A fitted model's guesses for materials that may not exist (not simulated directly):

* Rb₅Co₂Se₈(Se₂)₂ (C2/m): ML-r2SCAN meta-GGA formation energy -0.72 eV per atom
* YCo₂GeP (I4mm): ML-r2SCAN meta-GGA formation energy -0.80 eV per atom